Properties predicted by machine learning for known or invented materials:

At the ML model of the study of adsorption in HSE06 (starting from r²SCAN's structures) level, the (3 1 2) intermetallic Y3ScAg4 surface [P4/mmm] shows an OH adsorption energy (HSE06) of -2.39 eV.
At the ML model of the study of adsorption in HSE06+D4 (starting from r²SCAN's structures) level, the (1 3 0) ZnB4Sb3 surface [Cmcm] shows a ΔE_ads of H (HSE06-D4) of -0.63 eV.
At the ML-r2SCAN meta-GGA level, the (1 1 0) intermetallic Zr2MoIr surface [Fm-3m] shows an Ead of S using r²SCAN of -3.61 eV.
At the ML-RPBE level, the (0 0 1) surface plane of hafnium chromium telluride HfCr2Te4 [C2/m] shows a RPBE ΔE_ads(*N) of 0.31 eV.
According to ML-r2SCAN meta-GGA, the (1 0 0) intermetallic Cd2Pt10Rh3 surface [P21/m] has an Ead of F using r²SCAN of 0.17 eV.
At the ML-RPBE level, the (111) surface of YRh2 [Fd-3m] shows a RPBE ΔE_ads(*O) of -1.42 eV.
At the ML-RPBE level, the (1 1 0) intermetallic Ru2TiPd surface [Fm-3m] shows a RPBE ΔE_ads(*O) of -1.05 eV.
According to ML-r2SCAN meta-GGA, the (1 1 1) intermetallic Cu3Ni22MoIr surface [Fm-3m] has a H2O adsorption energy (r2SCAN) of -0.68 eV.
At the ML-RPBE level, the (0 1 3) surface plane of vanadium gallium carbide V3GaC [Pnma] shows an OH adsorption energy (RPBE) of -1.58 eV.
At the ML-RPBE level, the (10-10) surface plane of niobium gold carbide Nb2AuC [P63/mmc] shows a RPBE ΔE_ads(*H) of -0.53 eV.
According to ML-r2SCAN meta-GGA, the (1 1 1) surface plane of thulium palladium oxide Tm2PdO5 [C2/c] has an Ead of H using r²SCAN of -2.37 eV.
According to an ML model of the study of adsorption in HSE06 (starting from r²SCAN's structures), the (3 1 -2) surface plane of calcium zinc oxide Ca4ZnO5 [C2/m] has a H2O adsorption energy (HSE06) of -0.64 eV.
According to an ML model of the study of adsorption in HSE06 (starting from r²SCAN's structures), the (1 0 0) Be2PbSiP4 surface [I-4] has an energy of oxygen adsorption with the Heyd–Scuseria–Ernzerhof (HSE06) functional of -1.67 eV.
According to ML-RPBE, the (110) surface of Mg2AlGe [Fm-3m] has a RPBE ΔE_ads(*S) of -1.66 eV.
At the ML-r2SCAN meta-GGA level, the (10-10) surface plane of barium gallium germanide BaGaGe [P-6m2] shows an Ead of Cl using r²SCAN of -2.41 eV.
According to ML-RPBE, the (10-11) surface of Ni4InSb [P-6m2] has a RPBE ΔE_ads(*N) of 0.45 eV.